Values estimated by a neural network (not first-principles results).

ML-r2SCAN+rVV10 run on amorphous Mo55Al26B19 oxynitride with 21% N (remark: a learned potential made the glass) finished: tensile modulus = 97 GPa
ML-r2SCAN meta-GGA run on CrNb2Sb4 (C2/m) finished: G-modulus = 53 GPa
ML-r2SCAN meta-GGA run on Fe69Co25Hf6 metallic glass (at.%) (remark: a learned potential made the glass; the modulus is about 15% above a fully relaxed glass's) finished: tensile modulus = 151 GPa
ML-HSE06 hybrid DFT run on InGeO3 (P-31m), substitutional chlorine impurity at the oxygen site (remark: further charges may be stable) finished: (+1/0) defect level above the top of the valence band = 2.8 eV
an ML model of the study of a defect (r2SCAN, against HSE06's band edges) run on TiSnO4 (Cmmm), substitutional scandium impurity at the titanium site (remark: further charges may be stable) finished: formation energy of the defect with the Fermi level at mid-gap, under growth conditions that favour it = 0.6 eV
ML-r2SCAN with HSE06 band edges run on ordered Mg0.125Zn0.875O (P3m1), substitutional iron impurity at the magnesium site (remark: further charges may be stable) finished: (+1/0) defect level above the top of the valence band = 2.5 eV
ML-r2SCAN+rVV10 run on film of Al3Sc (111) on MgCO3 (10−14) (calcite type) (remark: this method failed a lab check) finished: work of separation W_sep = 0.5 J m⁻²
ML-r2SCAN with hybrid band edges run on a-Zn0.9Si0.1O1.1 in contact with 1L MoS2 (remark: a learned potential made the glass; this method failed a lab check) finished: conduction band offset (Zn0.9Si0.1O1.1 minus MoS2) = 0.8 eV
ML-r2SCAN with HSE06 band edges run on Sn3As4 (Fd-3m), substitutional silicon impurity at the arsenic site (remark: further charges may be stable) finished: (0/-1) defect level above the top of the valence band = 0.0 eV
ML-r2SCAN+rVV10 run on double-layer AsOI (remark: this method failed a lab check) finished: ideal work of separation = 0.24 J m⁻²
ML-r2SCAN meta-GGA run on WN2 (P-6m2), T = 300 K finished: isotope-pure lattice thermal conductivity (LTC) = 248 W/(m K)
ML-r2SCAN+rVV10 run on a-SiO2–P2O5–TiO2 (81.5 mol% SiO2, 8.7 mol% P2O5, 9.8 mol% TiO2) (remark: a learned potential made the glass) finished: mass density (ρ) = 2.3 g/cm³